Estimated by a model fitted to DFT

{"compound": "Pm-3m BaZrO3(100) on P-62m CaAgP(10-10)", "method": "surrogate r2SCAN+rVV10", "W_sep [J/m²]": 1.57}
{"compound": "P-6m2 ZrTe(10-10) on P-31m Ta2N(0001)", "method": "surrogate r2SCAN+rVV10", "W_sep [J/m²]": 2.41}
{"compound": "film of InN(11-20) on Li3NbO4(100)", "method": "surrogate r2SCAN+rVV10", "W_sep [J/m²]": 0.83}
{"compound": "Pt3Sn(111)/YB2(10−11)", "method": "surrogate r2SCAN+rVV10", "remark": "this method has passed no lab check, and failed one on pairs that react", "W_sep [J/m²]": 3.24}
{"compound": "film of CuAl(001) on Sn(110)", "method": "surrogate r2SCAN+rVV10", "W_sep [J/m²]": 1.93}
{"compound": "C2/m NbTe2(10-1) on Cmcm SrSn(010)", "method": "surrogate r2SCAN+rVV10", "W_sep [J/m²]": 0.71}
{"compound": "film of Ni3Si(100) on Bi2TeO6(010)", "method": "surrogate r2SCAN+rVV10", "remark": "this method failed a lab check: work of separation", "W_sep [J/m²]": 2.58}
{"compound": "P63/mcm Hf5Si3(0001) on P6322 Ni3N(0001)", "method": "surrogate r2SCAN+rVV10", "W_sep [J/m²]": 4.74}
{"compound": "film of RbBr(100) on Hf2N2S(01-11)", "method": "surrogate r2SCAN+rVV10", "W_sep [J/m²]": 0.32}
{"compound": "film of Zr2Se(100) on TiSi2(021) (Cmcm)", "method": "surrogate r2SCAN+rVV10", "W_sep [J/m²]": 2.34}
{"compound": "film of SrGa4(101) on TaSb2(20-1)", "method": "surrogate r2SCAN+rVV10", "W_sep [J/m²]": 1.39}
{"compound": "P63/mmc Ti(10-11) on Cmcm Fe3Al2Si4(010)", "method": "surrogate r2SCAN+rVV10", "W_sep [J/m²]": 4.07}